Crystal, Symmetry, System, Method, Remark, Result
Co (0001)/Ta2Si (101) interface, -, -, ML-r2SCAN+rVV10, this method failed a lab check, work of separation 4.47 J/m²
Cs2Fe2Cu2O7, R-3c, (11-20) face, ML-r2SCAN+rVV10, -, surface energy 0.58 J/m²
Ru, P63/mmc, single silver impurity atom, ML-r²SCAN, -, heat of solution from its element 2.03 eV
MgPaO2N, Cm, -, ML-HSE, -, predicted band gap 3.80 eV
Ta5Si3/ZnS (001) contact, -, -, ML-r2SCAN with HSE06 band edges, this method failed a lab check, electron barrier 1.16 eV
Cs2LiAlAs2, P-4m2, "Sc incorporated on the Cs sublattice, Δμ at the growth limit of lowest defect ΔH_f", ML-r2SCAN+rVV10 with HSE06 band edges, further charges may be stable, formation energy with Fermi level in mid gap 2.07 eV
glassy TeO2-HfO2-TiO2-SiO2 (molar ratio 61:23:10:6), -, -, ML-r2SCAN+rVV10, a learned potential made the glass, formation energy -2.01 eV/atom
CdPbGeO4, Pnma, at 300 kelvin, ML-r2SCAN+U, -, isotopically pure lattice thermal conductivity 1.62 W/(m K)
CsTlZnAl2O5, P21/c, -, ML-r²SCAN, -, predicted band gap 3.57 eV
ScMnGe, Cmmm, -, ML-r²SCAN, -, phonon-limited resistivity at 300 K 101 μΩ cm
glassy La39Ge33Sb18As10, -, -, ML-r2SCAN+rVV10, a learned potential made the glass, formation energy -0.77 eV/atom
RbBiBe2Cl8, P-3m1, -, ML-r2SCAN+rVV10, -, electron effective mass 1.70 electron masses
K0.5Ag0.5Nb0.5Sb0.5O3/CaHfO3 on KNbO3(001), -, -, an ML model of a dielectric-dependent hybrid+SOC, this method failed a lab check, electron barrier from the first layer into the second 2.31 eV
Al14Te3As10Se3, Fdd2, -, ML-r2SCAN+rVV10, -, electron effective mass 0.37 electron masses
MgPt2In2, Pmmn, -, ML-r²SCAN, -, phonon-limited resistivity at 300 K 10.3 μΩ cm
TiMoTc, Cmcm, -, ML-r2SCAN+rVV10, -, bulk modulus 243 GPa
C7H9BrCuN, P21, "H migration by the vacancy mechanism, charge: 3, path: the easiest", ML-r2SCAN on a learned potential's paths, -, migration barrier 0.58 eV
Ca3Al2As4, C2/c, Al-on-Ca antisite defect, ML-r2SCAN with HSE06 band edges, further charges may be stable, transition level above valence band (0/-1) 1.17 eV
"glassy Al2O3–HfO2–ZrO2 (28.2 mol% Al2O3, 44.9 mol% HfO2, 26.9 mol% ZrO2)", -, -, ML-r2SCAN+rVV10, a learned potential made the glass, Young's modulus 149 GPa
YIr2 on β-Ga2O3(001), -, -, ML-r2SCAN with HSE06 band edges, this method failed a lab check, electron barrier 0.19 eV
Zr3NbC4, Cmmm, (131) face, ML-r²SCAN, -, work function 3.59 eV
Ag15Pd2SO4F17, Pmn21, -, ML-HSE, -, electronic permittivity 4.11
Zn (0001)/Sr-terminated SrZrO3 (101) interface, -, -, ML-r2SCAN+rVV10 with HSE06 band edges, -, electron barrier 1.76 eV
BaFeNi4W2O14, C2/m, -, ML-r2SCAN+U, -, hole mass 4.8 m_e
OsB, Pnma, -, ML-r²SCAN, -, bulk modulus 367 GPa
Hf3Ti7Ge11N28, I4/mmm, -, ML-HSE, -, predicted band gap 1.62 eV
Zn5SeO4, I-4m2, O-on-Zn antisite defect, ML-HSE, further charges may be stable, transition level above valence band (0/-1) 1.52 eV
Na2ScTiS4, P2/m, "neutral Sc vacancy, Sc-rich regime", ML-r²SCAN, -, formation energy 5.32 eV
Nb4P3N, R-3m, -, ML-r²SCAN, -, predicted band gap 0.00 eV
Al4SiGe2, Cmcm, "Si_Al–Al_Si double antisite, charge: 0", ML-r²SCAN, -, energy to exchange two nearby atoms 0.88 eV
CrP2/Si (100) contact, -, -, ML-r2SCAN with HSE06 band edges, this method failed a lab check, electron barrier 0.52 eV
film of NbSn on a-ZrO2, -, -, ML-r²SCAN, a learned potential made the glass, unrelaxed work of separation 0.66 J/m²